Ag1 Cu1 F8 Na2 (space group P-1)
functional: ML-DFT-r2SCAN
DOS effective mass m*_DOS (holes): 10.2 m₀

CaSc2O4 (space group Pbcm)
functional: ML-r2SCAN+U
DOS effective mass m*_DOS (holes): 3.16 m₀

beryllium dichloride (space group Pbcn)
functional: ML-DFT-r2SCAN
DOS effective mass m*_DOS (holes): 7.6 m₀

CoSb3(PO4)6 (space group P1)
functional: ML-r2SCAN+U
DOS effective mass m*_DOS (holes): 10.5 m₀